Estimates, from a fitted model

# ML-estimated isotropic shear modulus [GPa]; ML-estimated volume per atom [Å³/atom]; ML-estimated hardness [gigapascals]
ScNbW, 48 19.0 4.1
Y2ZrPd2, 20 22 3.3
CaMg2Ga2N4, 77 12.4 11
MgCdSn2As4, 24 27 3.5
Mg4Sn3B4O13, 43 11.8 7.0
Ba0.92Ni4Sn8.29Sb3.71, 40 23 4.3
ZrMgPd2Ge2, 58 16.9 6.4
SrGeTe3, 12 33 1.6
Mg2Si0.7505Ge0.0395Sn0.2Sb0.01, 44 22 4.8
Rb3LuGa9, 22 26 3.1
Al1.9Ca0.081Co0.0014Fe2.925Mg0.0676O12Si3, 90 9.6 14
Pd8Si3Tb, 53 15.1 5.1
V3GaC, 90 12.4 8
CaFe2As1.89P0.11, 28 17.1 3.6
MgSn0.06Ge0.94O3, 100 10.0 11
Al2.41Ga0.59Ni2, 90 13.6 12
Cu2SiO4, 54 10.6 7.4
ZrCuRu, 64 15.7 6.8
Ti4.992Si2.416Al0.4736Sn0.1184, 90 15.8 12
Co0.3Rh0.7F3, 29 12.0 4.7
RbZn2AlSe4, 16 27 1.8
Zn6Sn5, 26 22 2.2
Ta2CI [P6_3/mmc], 48 17.6 5.9
SrGd2Fe2O7, 73 12.5 7.3
Mn2AlFe2, 72 12.4 4.7
NbFeMo, 90 14.8 10
Cs9Al3InP6As, 9 35 1.9
CoRuF6 [R-3], 23 12.7 4.0
Mg2Mn, 31 18.9 2.0
Ce0.3Nd0.7B6, 120 10.0 28
SrMg2O3, 80 12.1 8